Surrogate-model predictions

Formula & Method & Work of separation per unit area [J/m2] \\
\hline
cubic NbC (100) grown on orthorhombic Y4C5 (110) & surrogate r²SCAN+rVV10 & 1.85 \\